Estimates, from a fitted model

# ML-estimated E_g [eV]; ML-estimated modulus of elasticity [GPa]; ML-estimated atomic volume [Å³]; ML-estimated Debye temperature [K]
VY0.4Ho0.6O4: 3.65 138 13.29 435
Rb2PFe3Se6: 1.01 27.0 27.2 170
Pb0.01S0.99O3 (P21/c, no. 14): 4.96 20.0 13.71 250
YSbCo0.25Ni0.75: 0.20 137 20.8 329
Au2Tb4O9: 2.21 165 13.77 340
EuNaS2O8 (Pnn2, no. 34): 2.93 72 12.52 362
K3AlS3 (P21/c): 3.84 25.6 27.9 245
ScNCl: 2.83 73 17.45 356
CuZr6Cs5Se27: 1.19 31.8 29.8 168
ZnMn2N2: 1.54 181 11.38 466
AgAlMg2S4: 3.52 56 21.8 310
Sr0.94Ca0.06O: 5.68 142 16.89 429
CsFe2Ga2Ag3Te8: 0.82 35.0 31.0 162
InNdZnSe4: 2.00 58 26.1 218
LiNa4HS3: 3.58 39.2 19.15 340
Si4Se17: 1.78 19.9 27.7 156
Li2.7As0.5Se0.3: 2.26 66 15.90 448
BaDyCsS3: 3.49 60 30.3 225
Zn0.96Be0.04Te (F-43m, no. 216): 2.39 62 27.8 228
Sm3MoCl3O6 (P63/m, no. 176): 3.11 122 15.15 341
Ba4Al2Te2S5: 2.77 53 29.3 221
Sr1.9Ba0.1PbO4: 1.82 122 15.69 343
Cu0.5445Fe0.0055Ag0.4InTe2: 0.92 45.2 31.0 176
Sr0.04Ca0.96TiN2: 1.69 150 13.49 514